Machine-learning estimates, not calculations

* Mo3B2(201) (P4/mbm) grown on MgRh2O4(110) (Fd-3m): ML-r2SCAN+rVV10 (remark: this method failed a lab check: work of separation) work of interfacial separation 3.96 J/m²